ML estimates for known or invented materials (not first-principles results):

With ML-r2SCAN meta-GGA, we obtain for AlN(10-10) with a ZrPt₃ overlayer an interface energy per unit area of 2.05 J/m².
With ML-r2SCAN meta-GGA, we obtain for AlN(000-1) with a CaAu₅ overlayer an interface energy per unit area of 1.12 J/m².